Surrogate-model predictions

{"compound": "Fm-3m NbN(100) on Pm-3m Ca3BiN(100)", "method": "ML-predicted r2SCAN+rVV10", "remark": "this method failed a lab check: work of separation", "work of separation [J/m²]": 1.15}
{"compound": "hexagonal SrAgP (101̄0) covered by orthorhombic ZrSi (010)", "method": "ML-predicted r2SCAN+rVV10", "remark": "this method failed a lab check: work of separation", "work of separation [J/m²]": 0.94}
{"compound": "cubic InP (110) covered by tetragonal BaTe₃ (100)", "method": "ML-predicted r2SCAN+rVV10", "work of separation [J/m²]": 0.44}
{"compound": "rhombohedral Ga₂O₃ (0001) covered by tetragonal Ni₃P (101)", "method": "ML-predicted r2SCAN+rVV10", "remark": "this method failed a lab check: work of separation", "work of separation [J/m²]": 1.37}
{"compound": "tetragonal K₂PtCl₄ (001) covered by Chevrel-phase Mo₃Te₄ (101̄1)", "method": "ML-predicted r2SCAN+rVV10", "remark": "this method failed a lab check: work of separation", "work of separation [J/m²]": 0.38}
{"compound": "cubic GaP (110) covered by cubic FeCo (110)", "method": "ML-predicted r2SCAN+rVV10", "remark": "this method failed a lab check: work of separation", "work of separation [J/m²]": 2.56}
{"compound": "Na (110) bonded to rock salt-type HfN (110)", "method": "ML-predicted r2SCAN+rVV10", "remark": "this method has passed no lab check, and failed one on pairs that react", "work of separation [J/m²]": 1.46}
{"compound": "orthorhombic BaTiO₃ (100) covered by kagome CoSn (101̄0)", "method": "ML-predicted r2SCAN+rVV10", "remark": "this method failed a lab check: work of separation", "work of separation [J/m²]": 1.53}
{"compound": "orthorhombic SrV₂O₆ (100) covered by cubic Nb₃Ge (111)", "method": "ML-predicted r2SCAN+rVV10", "remark": "this method failed a lab check: work of separation", "work of separation [J/m²]": 1.97}
{"compound": "orthorhombic TlI (001) covered by hexagonal Hf₅Si₃ (101̄0)", "method": "ML-predicted r2SCAN+rVV10", "remark": "this method failed a lab check: work of separation", "work of separation [J/m²]": 1.4}
{"compound": "Sb(0001) on CeO2(110) (fluorite structure)", "method": "ML-predicted r2SCAN+rVV10", "remark": "this method failed a lab check: a work of adhesion's change between two substrates", "work of separation [J/m²]": 0.4}
{"compound": "cubic BaTe (100) covered by rhombohedral BaTiF₆ (011̄2)", "method": "ML-predicted r2SCAN+rVV10", "work of separation [J/m²]": 0.4}
{"compound": "hexagonal Pd₂Ge (101̄0) covered by body-centered tetragonal In (101)", "method": "ML-predicted r2SCAN+rVV10", "work of separation [J/m²]": 2.12}
{"compound": "R-3m Bi(0001) on P42/mnm ZnF2(100)", "method": "ML-predicted r2SCAN+rVV10", "remark": "this method failed a lab check: work of separation", "work of separation [J/m²]": 0.32}
{"compound": "hexagonal NdGa₂ (101̄2) covered by cubic TiN (100)", "method": "ML-predicted r2SCAN+rVV10", "work of separation [J/m²]": 1.56}
{"compound": "cubic MgAg (111) covered by orthorhombic NiSi (011)", "method": "ML-predicted r2SCAN+rVV10", "work of separation [J/m²]": 2.38}